Machine-learning estimates, not calculations

{"compound": "HfSiO4", "space_group": "I41/amd", "system": "B on Hf's site next to Sc on Si's site", "method": "estimated HSE", "binding energy (positive = bound) for B_{Hf}^{+1} + Sc_{Si}^{+1} -> (B_{Hf}-Sc_{Si})^{+2} [eV]": 1.7}